Approximate values: calculated results with some random noise added.

Turning to monolayer GaSe stacked on monolayer PdSe<sub>2</sub> (remark: this method failed a lab check: barrier for holes), the approximate r²SCAN+rVV10 with HSE06 band edges valence band offset ΔE<sub>v</sub> (positive if lower in GaSe) amounts to about 0.3 eV.
For B for Si in plane 2 (site 1, with 3 Ge and 1 Si as neighbours) at a contact of amorphous Ti0.50(Si,Ge)0.50 on Si0.5Ge0.5, sample 4, the E<sub>seg</sub> relative to the bulk expected from approximate HSE06 + SOC is -0.68 eV.
For substitutional S on Ge site 7 (3 Ti, 1 Ge and 2 Si neighbors) in plane 1 of the amorphous Ti<sub>0.50</sub>(Si,Ge)0.50/Si<sub>0.5</sub>Ge<sub>0.5</sub> contact (wide sample 2), the change in n-type Schottky barrier height expected from approximate r²SCAN (VASP, relaxed) is 0.0 eV.
In the case of tellurium in copper at 800 K, the segregation energy at the most favourable site from approximate r²SCAN is -1.13 eV.
In the approximate r²SCAN+rVV10 description of the Ir<sub>3</sub>Ge<sub>7</sub> (100)/Bi<sub>2</sub>OS<sub>2</sub> (001) interface (remark: this method failed a lab check: work of separation), the W<sub>sep</sub> is about 0.93 J/m².
The approximate r²SCAN data give the highest TS energy among impurity hops for Re migration by the vacancy mechanism in TiN (Fm-3m, rock-salt, on Ti's site, paired with a vacancy of Ti) as 3.47 eV.
